Estimates, from a fitted model

# ML-estimated heat of formation [eV/atom]; ML-estimated atomic volume [Å³]; ML-estimated room-temperature thermal conductivity [W/(cm K)]; ML-estimated highest Γ-point phonon frequency [cm-1]; ML-estimated Young modulus [GPa]
Mn2Cr2Se13: -0.42 23.6 0.0149 310 38.8
SrMgSi2O6: -3.33 11.64 0.0424 1100 160
PtIn: -0.55 19.33 0.436 180 137
SnLiSe: -0.77 23.1 0.108 290 42.5
W3Sm2O12: -2.75 14.50 0.0206 960 86
RbFCl2Br2: -1.03 29.6 0.0051 490 12.4
BaSO3: -2.48 16.12 0.0242 1000 62
Co2SO4: -1.36 11.80 0.0291 1000 99